Estimated by a model fitted to DFT

We ran estimated HSE06 on silicon-site vanadium neighboring silicon-site beryllium in 4H-carborundum (P6₃mc, No. 186) (remark: shallow levels aren't counted) and found that its transition level below conduction band (-2/-3) is 0.02 eV.